Learned estimates of DFT results:

We ran ML-r2SCAN+rVV10 with HSE06 band edges on the As(01-12)–single-layer SnO interface (remark: this method failed a lab check) and found that its barrier height Φ$_{Bn}$ is 2.11 eV.

When C$_{13}$H$_{13}$FO$_{4}$S (P-1) is calculated with ML-HSE06, the predicted bandgap energy is 4.38 eV.